Estimates for ideal, clean interfaces

ML-predicted r2SCAN+rVV10 predicts that the AgMg(110)/SiO2(100) (rutile structure) interface (remark: this method failed a lab check: a work of adhesion's change between two substrates) has an ideal work of separation of 0.51 J/m^2.

ML-predicted r2SCAN+rVV10 predicts that tetragonal CoPt(001) on orthorhombic PtO2(100) (remark: this method failed a lab check: work of separation) has an ideal work of separation of 3.75 J/m^2.